compound, symmetry, method, result
TaZrSe, P21/m, ML-r2SCAN+rVV10, bulk elastic modulus 90 GPa
trigonal Hf₂N₂S (011̄1) on a cubic ScPtSb (110) substrate, -, ML-r2SCAN+rVV10 with HSE06 band edges, hole barrier from Hf₂N₂S into ScPtSb -1.61 eV